crystal  space group  method  remark  result
I4/mcm W<sub>5</sub>Si<sub>3</sub>(100)/Amm2 BaTiO<sub>3</sub>(100) interface  -  ML-r²SCAN+rVV10 with HSE06 band edges  this method failed a lab check  Schottky barrier height for electrons 0.29 eV
CaMg<sub>3</sub>W<sub>8</sub>O<sub>20</sub>  Pbcn, no. 60  ML-r²SCAN  -  hole effective mass 4.8 m₀
HfCoGe<sub>2</sub>  P4/nmm, no. 129  ML-r²SCAN  -  shear modulus of elasticity 84 GPa
P-3m1 MgCl<sub>2</sub>(0001)/Fm-3m HfO<sub>2</sub>(111)  -  ML-r²SCAN+rVV10 with HSE06 band edges  -  valence band offset ΔE<sub>v</sub> (positive if lower in HfO<sub>2</sub>) -1.28 eV